ML-r2SCAN gives Y3Si5 deposited on aluminum phosphide (001) a γ_int of 0.25 J/m².
ML-r²SCAN+rVV10 with HSE06 band edges predicts that Fm-3m SrF2(111) on Fm-3m SnTe(100) has a valence band offset (SrF2 relative to SnTe) of -5.75 eV.
ML-r2SCAN predicts that SrAc4SeO10 (space group C2/c) has a valence-band hole effective mass of 3.4 m_e.
ML-r2SCAN gives YMgSi3 (space group Cmcm) a predicted VBM–CBM gap of 0.00 eV.